Estimates, from a fitted model

Columns: ML-estimated volume per atom [Å³]; ML-estimated formation enthalpy [eV/atom]; ML-estimated room-temperature thermal conductivity [W/(cm K)]; ML-estimated Debye temperature θ_D [K]; ML-estimated polycrystalline Young's modulus [GPa]
B1 Li1 Ni1 O11 P2 12.13, -1.93, 0.032, 463, 68
Na₀.₉₄Ti₀.₄₈Cu₀.₅₂O₂ (sodium titanium copper oxide) 12.33, -2.18, 0.034, 444, 100
CsMgBr3 33.1, -2.00, 0.0057, 137, 18
Cd2.82Hg0.18N2 15.50, 0.25, 0.044, 266, 100
Rb2 S4 Se1 29.5, -0.71, 0.0078, 174, 21
Pb3Se2O7 16.79, -1.14, 0.010, 197, 42
Cu4Ge0.1Sn0.9P8 17.34, -0.16, 0.026, 381, 120
Cl1 F1 H2 Te1 17.39, -0.78, 0.008, 165, 16
As3 Fe1 S11 Si1 23.9, -0.30, 0.021, 235, 32
As2 Rb2 Si1 32.0, -0.54, 0.014, 167, 24
Ag1 F6 S2 Sb1 17.23, -1.62, 0.0061, 174, 20
H6 N1 O5 Se1 Si2 V1 10.54, -1.52, 0.015, 398, 54
Sm2SnO5 14.30, -3.18, 0.030, 404, 170
B50 P2 7.80, -0.17, 0.49, 1266, 410
Cl6 Se4 W1 27.4, -0.57, 0.010, 141, 17
H4 Na2 O11 Se2 Zn2 11.06, -1.34, 0.015, 364, 62
Hg2 I1 K1 O4 Si1 19.42, -1.61, 0.009, 192, 47
B1 K1 Mo1 O5 14.10, -2.29, 0.023, 358, 62
As4 Cu4 F2 La5 O4 17.33, -2.31, 0.018, 295, 110
Eu2 O14 S2 Sr1 Te2 14.08, -2.22, 0.024, 320, 77
B1 Cl1 Fe1 O11 P3 12.76, -2.18, 0.039, 466, 80
Yb₃Bi₅O₁₂ (ytterbium bismuth oxide) 15.37, -2.29, 0.020, 282, 100
Li-Al-Sn compound LiAlSn 21.7, -0.26, 0.10, 373, 80
CdHgSBr 26.2, -0.56, 0.0073, 132, 30